Task: estimate the ML-r²SCAN result for Zn2IrSc (space group I4/mmm).
Answer: shear modulus μ 52 GPa

Q: What does ML-HSE06 give for a nitrogen atom occupying a tellurium lattice site in Sb2Te3 (antimony(III) telluride) (space group R-3m) (remark: further charges may be stable)?
A: The transition level ε(0/-) measured from the VBM is 0.0 eV.

Task: estimate the ML-r2SCAN+U result for TiCr3In3RaO12 (space group P2/c).
Answer: electron effective mass 0.9 m0

Q: What does ML-r²SCAN give for Ta3V2B12 (space group P6/mmm)?
A: The unscreened plasma frequency is 5.9 eV.

Task: estimate the ML-r2SCAN+rVV10 result for amorphous Se47Sb38Te12Ag3 (remark: a learned potential made the glass).
Answer: material density 5.4 g/cm^3

Q: What does ML-r²SCAN give for GaAg4Ba5 (space group P4/mmm)?
A: The E_f is -0.3 eV/atom.

Task: estimate the ML model of a learned potential result for amorphous Ge20Si11Sb6S42Se21.
Answer: mass density ρ_m 3.1 g/cm^3

Q: What does ML-r²SCAN give for GaRbSe3(010) (space group P21/c)?
A: The E_surf is 0.1 J/m².

Q: What does ML-r2SCAN+rVV10 with HSE06 band edges give for monolayer PbI2 on TiSe2 (remark: this method failed a lab check)?
A: The n-SBH is 1.3 eV.

Q: What does ML-r2SCAN+rVV10 with HSE06 band edges give for Cu(001) on top of CaZrO3(001)?
A: The n-SBH is 1.8 eV.

Task: estimate the ML-r2SCAN+U and HSE06 result for Mo4Cu3Sr12BaO26 (space group C2/m).
Answer: static ε_r 25

Q: What does ML-r2SCAN+rVV10 give for amorphous Sb32Te42Se26 (remark: a learned potential made the glass)?
A: The formation energy is -0.1 eV/atom.